Surrogate-model predictions for materials that may not exist

- orthorhombic NaLiSnO₃ in #63: ML-DFT (r2SCAN) mh 2.98 m_0
- BaRh2Cu3 in Cmcm: ML-DFT (r2SCAN) E_f -0.10 eV per atom
- trigonal gallium phosphate in #152, at 300 kelvin: ML-DFT (r2SCAN) isotopically pure κph 2.95 W/m·K
- tetragonal CaEu₂AsBr₃ in #123: ML-r2SCAN+rVV10 bulk modulus B 32.7 GPa
- ZrO₂ covered by largely disordered AgAl: ML-DFT (r2SCAN) (remark: a learned potential made the glass) unrelaxed W_sep 2.09 J/m^2
- Ca2CdN2 in I4/mmm, (301) surface, from the bulk band edges: ML-hybrid DFT (HSE06) E_vac − E_VBM 3.69 eV
- tetragonal Zr₅ScCu₄ in #123: ML-DFT (r2SCAN) plasma frequency 3.02 eV
- P3121 BeF2(10-10) on P2/c ScTaO4(110), fit 2: ML-r2SCAN+rVV10 with HSE06 band edges VBO (BeF₂ − ScTaO₄) -2.84 eV
- KTa₀.₇₅Nb₀.₂₅O₃/La₀.₅Bi₀.₅ScO₃ interface grown on SrSnO₃(001): an ML model of a dielectric-dependent hybrid + spin-orbit coupling (remark: this method failed a lab check) CBO (La₀.₅Bi₀.₅ScO₃ − KTa₀.₇₅Nb₀.₂₅O₃) 1.18 eV
- rhombohedral CsAsOF₄ in #148: ML-DFT (r2SCAN) electron effective mass m* 0.75 m_0
- amorphous Ta84Pb16 oxide: ML-r2SCAN+rVV10 (remark: a learned potential made the glass) tensile modulus 75 GPa
- NbVO4 in I41md, Nb and V on each other's sites, charge: 0: ML-r2SCAN+U site-exchange energy for two neighboring atoms 0.09 eV
- tetragonal CaCd₂ZnO₄ in #121: ML-DFT (r2SCAN) high-frequency dielectric constant ε∞ (r2SCAN) 4.35
- HfSiO₄ covered by crystalline OsRh: ML-DFT (r2SCAN) (remark: a learned potential made the glass; this method failed a lab check) EWF 5.14 eV
- CoGa3 on SiGe(110): ML-DFT (r2SCAN) interfacial energy 0.86 J/m^2
- tetragonal Zn₄WN₄Te in #82, neutral N vacancy, nitrogen-rich environment: ML-DFT (r2SCAN) defect formation energy 2.70 eV